All results below come from a machine-learned surrogate that estimates what the named method would give; none is a calculation or measurement. Some random noise has been added.

For reference, the ML-r2SCAN+rVV10 work of separation (relaxed, with the impurity staying on whichever surface gives the lower energy) for an overlayer of Rh(111) on Pt-terminated PtCoO2(0001) with fluorine at an areal density of 12.5 nm^-2 at the buried interface (remark: this method has passed no lab check, and failed one on pairs that react) is 2.82 J m-2.
With ML-r2SCAN+rVV10, the work of separation (relaxed separated slabs minus the joined interface, per unit area, with the impurity on its preferred side) for the Ir(001)/Ta2O5(110) boundary decorated with an amount of boron equivalent to 1/3 ML (remark: this method failed a lab check: a work of adhesion's change between two substrates) is about 1.5 J m-2.
When Al(111) deposited over oxygen at 2/3 monolayer coverage on TaSi2(11-21) (remark: this method has passed no lab check, and failed one on pairs that react) is treated with ML-r2SCAN+rVV10, the work of separation is 1.4 J m-2.
ML-r2SCAN+rVV10 | polar orthorhombic hafnia-type HfO2(110) coated with Ta(110), with 6.8 atoms/nm² of chlorine at the boundary (remark: this method failed a lab check: a work of adhesion's change between two substrates) | relaxed separation work | about 1.0 J m-2
System: the V(110)/V-terminated V2AlC(0001) junction incorporating 1.3e15 atoms/cm² of chlorine (remark: this method has passed no lab check, and failed one on pairs that react); functional: ML-r2SCAN+rVV10; work of adhesion (energy per area to part the interface into relaxed surfaces, leaving the impurity where the energy is lower): about 2.5 J m-2.
The entry for W(110) in contact with B-terminated HfB2(0001) across an interface containing 4.7e14 hydrogen atoms per square centimetre (remark: this method has passed no lab check, and failed one on pairs that react) records the ML-r2SCAN+rVV10 film-substrate work of separation (including relaxation, with the impurity remaining on the surface where it is more stable) as 4.7 J m-2.
The ML-r2SCAN+rVV10 prediction for the work of adhesion (energy per area to part the interface into relaxed surfaces, leaving the impurity where the energy is lower) of the interface between TiN(001) and rutile-type TiO2(100) containing an amount of carbon equivalent to 0.55 ML (remark: this method failed a lab check: a work of adhesion's change between two substrates) is 0.4 J m-2.
In this work, the relaxed separation work (lower of the values for leaving the impurity on the film or on the substrate) for Cu(001) deposited over chromium at a coverage of 2/3 ML on YOF(0001) (remark: this method failed a lab check: a work of adhesion's change between two substrates) at the ML-r2SCAN+rVV10 level is 1.0 J m-2.
Note that the ML-r²SCAN relaxed work of separation (cost per unit area of detaching the film, with the impurity on the more favourable face) for the Pd(111)-on-VB(111) interface carrying carbon at a dose of 1.1e15 cm^-2 (remark: not checked against measurements) is 2.17 J m-2.
The table lists the ML-r2SCAN+rVV10 interfacial work of separation for the interface between La(001) and YF3(010) containing nitrogen at 1.83 monolayer coverage (remark: this method failed a lab check: a work of adhesion's change between two substrates) as about 1.4 J m-2.
